Estimated by a model fitted to DFT

Pnnm CrB4(001) on P63/mmc Re(0001) / estimated r2SCAN+rVV10 / work of separation 5.52 J/m2
tetragonal Ir3Si(101)/L12 VIr3(111) junction / estimated r2SCAN+rVV10 / work of separation 5.64 J/m2
orthorhombic Sr2Sn(001)/tetragonal MgAs4(101) junction / estimated r2SCAN+rVV10 / work of separation 1.27 J/m2
hexagonal YB2(10-11)/hexagonal NiAs(10-10) junction / estimated r2SCAN+rVV10 / work of separation 2.01 J/m2
CoAl(110)/Al2O3(11−20) (corundum type) / estimated r2SCAN+rVV10 (remark: this method failed a lab check: a work of adhesion's change between two substrates) / work of separation 1.77 J/m2
hexagonal MoS2(0001)/rhombohedral Y6WO12(11-20) junction / estimated r2SCAN+rVV10 / work of separation 0.44 J/m2
chalcopyrite AgGaTe2(103)/cubic GaN(110) junction / estimated r2SCAN+rVV10 / work of separation 0.78 J/m2
orthorhombic NbB(010)/tetragonal SnO2(101) junction / estimated r2SCAN+rVV10 (remark: this method failed a lab check: work of separation) / work of separation 4.19 J/m2